Rough figures, taken from calculations and perturbed at random.

Note that the approximate HSE06+SOC segregation energy E_seg from the bulk for a-Ni0.50Si0.50/Si (contact sample 4, dopant: Sb_Si, plane 5, site 3, NN: 4 Si) is -0.39 eV.
For Al on La's site next to N on O's site in hexagonal La2O3 (P-3m1), the approximate r2SCAN metastable (+2/+1) CTL above the VBM is 1.49 eV.
Approximate r2SCAN predicts the unrelaxed work of separation for a largely disordered Zr3Pt gate electrode on hafnium oxide, with 2 interfacial O atoms per nm² (remark: a learned potential made the glass) to be about 3.98 J/m².
Going by approximate r2SCAN+rVV10, the separation work for cubic hafnium nitride (100)/monoclinic molybdenum dioxide (10-1) should be about 2.68 J/m².
Approximate HSE06 energy of the highest saddle point for an impurity jump for Sc migration by the vacancy mechanism in ZrO2 (P21/c, monoclinic, on Zr's site, paired with a vacancy of Zr, charge -5) (remark: The guest and the vacancy have formal charges of one sign, so they may repel, and be kept together only by the definition): about 2.29 eV.
Entry for Ge_Al, Ge_Ga or Ge_In at the In0.5Al0.5P/In0.5Ga0.5P(001) interface (1.55×10¹⁴ per cm²): approximate r2SCAN energy change on moving the impurity from the interior of In0.5Ga0.5P to the interior of In0.5Al0.5P = 0.0 eV.
Approximate HSE06 pairing energy for N(P)^{×} + O(P)′ ⇌ (N(P)–O(P))′ (> 0 is attractive) for N on P's site next to O on P's site in zinc-blende GaP (F-43m): 0.5 eV.
Applied to Sn_Al, Sn_Ga or Sn_In at the In0.5Al0.5As/In0.5Ga0.5As(001) interface (0.72×10¹⁴ per cm²), approximate r2SCAN gives the bulk-to-interface segregation energy ΔE_seg (In0.5Al0.5As bulk reference) as -0.23 eV.
For the (0 0 1) in-plane migration barrier of nickel diffusing interstitially in rhombohedral yttrium oxyfluoride (net charge 0), approximate r2SCAN yields 0.55 eV.
Method: approximate r2SCAN; property: energy at the substitutional site in the second Si atomic layer relative to the main interface site; structure: P substituting for Ge or Si at the Ge/Si(110) heterointerface (1.59×10¹⁴ per cm²); value: 0.01 eV.
[approximate HSE06] The pairing energy for neutral defects (> 0 is attractive) for Al(Ga)–Sc(Ga) in GaN (gallium nitride) is about 0.0 eV.
Q: What is the approximate r2SCAN+rVV10 separation work for orthorhombic yttrium fluoride (111)/cubic indium antimonide (110)? A: about 0.80 J/m².
